{"formula": "monoclinic Ta2CaLi2Na2SiO10", "sg": "#9", "xc": "ML-HSE06", "predicted band gap [eV]": 4.97}
{"formula": "amorphous Si56Al38Zr6 oxynitride with 50% N", "xc": "ML-r2SCAN+rVV10", "remark": "a learned potential made the glass", "formation energy [eV/atom]": -2.09}
{"formula": "crystalline Ti3HfC4 on amorphous Al2O3", "xc": "ML-r2SCAN", "remark": "a learned potential made the glass; this method failed a lab check", "effective work function [eV]": 4.71}
{"formula": "WSi2 (110) [I4/mmm] contact on BP (111)B [F-43m]", "xc": "ML-r2SCAN+rVV10 with HSE06 band edges", "remark": "this method failed a lab check", "electron barrier [eV]": 1.24}
{"formula": "Mo2C (010) [Pbcn] contact on SrZrO3 (100) [Pm-3m], lattice match 3", "xc": "ML-r2SCAN+rVV10 with HSE06 band edges", "remark": "this method failed a lab check", "electron barrier [eV]": 1.44}
{"formula": "triclinic Mg3Zr4P6O24", "sg": "#2", "xc": "ML-HSE06", "predicted band gap [eV]": 2.68}
{"formula": "hexagonal aluminum (Al)", "sg": "#194", "case": "Pt as a dilute alloying solute", "xc": "ML-r2SCAN", "heat of solution from its element [eV]": -2.08}
{"formula": "Cu2SiS3 (010) [Cc]/LaSeF (0001) [P63/mmc] heterojunction", "xc": "ML-r2SCAN+rVV10 with HSE06 band edges", "valence offset (film less substrate) [eV]": 0.02}
{"formula": "orthorhombic AlHgF5", "sg": "#19", "xc": "ML-r2SCAN", "electron effective mass [m_e]": 0.60}
{"formula": "ZrSi on amorphous HfSiO4", "xc": "ML-r2SCAN", "remark": "a learned potential made the glass", "unrelaxed work of separation [J/m²]": 1.57}
{"formula": "AcNbO4", "sg": "I41/a", "case": "interstitial Nb", "xc": "ML-DD-RSH-CAM", "remark": "further charges may be stable", "transition level above valence band (0/-1) [eV]": 6.01}
{"formula": "monoclinic Al2K3As3", "sg": "#11", "case": "germanium atom occupying an arsenic lattice site", "xc": "ML-r2SCAN+rVV10 with HSE06 band edges", "remark": "further charges may be stable", "transition level above valence band (0/-1) [eV]": 0.60}
{"formula": "film of Ru (10-11) [P63/mmc] on Co (111) [Fm-3m]", "xc": "ML-r2SCAN+rVV10", "remark": "this method failed a lab check", "work of separation [J/m²]": 5.35}
{"formula": "CsEuBi", "sg": "P4/nmm", "case": "Bi migration by the interstitial mechanism, charge: 2, path: the easiest", "xc": "ML-r2SCAN on a learned potential's paths", "migration barrier [eV]": 0.65}
{"formula": "β-Al1.25In0.5Ga0.25O3/β-Al1.25Ga0.75O3 heterojunction (substrate: β-Al0.5Ga1.5O3(010))", "xc": "an ML model of a dielectric-dependent hybrid + spin-orbit coupling", "remark": "this method failed a lab check", "electron barrier from the first layer into the second [eV]": 0.99}
{"formula": "monoclinic CoFeAl2F8", "sg": "#6", "xc": "ML-r2SCAN", "bulk modulus [GPa]": 86}
{"formula": "rhombohedral ordered Hg0.5Cd0.5Po", "sg": "#160", "case": "(11-20) facet", "xc": "ML-r2SCAN+rVV10", "surface energy [J/m2]": 0.27}
{"formula": "β-Al0.75Ga1.25O3/β-AlGaO3 heterojunction (substrate: β-Al1.25Ga0.75O3(001))", "xc": "an ML model of a dielectric-dependent hybrid + spin-orbit coupling", "remark": "this method failed a lab check", "electron barrier from the first layer into the second [eV]": 0.30}
{"formula": "tetragonal AlCu2BS4", "sg": "#82", "case": "silicon atom occupying a boron lattice site", "xc": "ML-r2SCAN with HSE06 band edges", "remark": "further charges may be stable", "transition level above valence band (0/-1) [eV]": 2.41}
{"formula": "hexagonal Lu2O2CN2", "sg": "#194", "xc": "ML-r2SCAN", "formation energy [eV/atom]": -2.38}
{"formula": "platinum (Pt)", "case": "Cu as a dilute alloying solute", "xc": "ML-r2SCAN", "heat of solution from its element [eV]": -0.45}
{"formula": "HgZn2Se3", "sg": "Cc", "case": "Tm on Hg's site", "xc": "ML-r2SCAN+rVV10 with HSE06 band edges", "remark": "further charges may be stable; 4f levels left out", "transition level above valence band (+1/0) [eV]": 1.41}
{"formula": "nickel (Ni)", "case": "nickel interstitial migration, path: the easiest", "xc": "ML-r2SCAN on a learned potential's paths", "migration barrier [eV]": 0.13}
{"formula": "hexagonal tungsten diselenide (WSe2)", "sg": "#194", "case": "tellurium atom occupying a selenium lattice site", "xc": "ML-r2SCAN+rVV10 with HSE06 band edges", "remark": "further charges may be stable", "transition level above valence band (0/-1) [eV]": 1.64}
{"formula": "orthorhombic Pd5Lu3", "sg": "#63", "xc": "ML-r2SCAN", "predicted band gap [eV]": 0.00}
{"formula": "amorphous Hf69Cu31 oxide", "xc": "ML-r2SCAN+rVV10", "remark": "a learned potential made the glass", "formation energy [eV/atom]": -3.17}
{"formula": "MgS/Zn0.9375Cd0.0625Se heterojunction (substrate: ZnTe(001))", "xc": "ML-HSE06 + spin-orbit coupling", "remark": "this method failed a lab check", "electron barrier from the first layer into the second [eV]": -0.84}
{"formula": "triclinic C12H10Br2O3", "sg": "#2", "xc": "ML-HSE06", "electronic permittivity": 2.93}
{"formula": "B solute in Ru at 400 K", "xc": "ML-r2SCAN", "free energy of segregation to grain boundaries [eV]": -1.69}
{"formula": "amorphous Si0.71Al0.27Sc0.02O0.99N0.58", "xc": "an ML model of a learned potential", "density [g/cm³]": 2.72}
{"formula": "rhombohedral CdLi4P2", "sg": "#166", "case": "(0001) facet", "xc": "ML-r2SCAN", "ionization potential [eV]": 3.55}
{"formula": "MgFeRh2", "sg": "Fm-3m", "case": "Fe and Mg on each other's sites, charge: 0", "xc": "ML-r2SCAN", "energy to exchange two nearby atoms [eV]": 0.46}